Machine-learning estimates, not calculations

| formula | case | method | binding energy of the pair in charge state 0 [eV] |
|---|---|---|---|
| polar orthorhombic HfO2 | Lu on Hf's site next to Na on Hf's site | ML-HSE06 | 0.67 |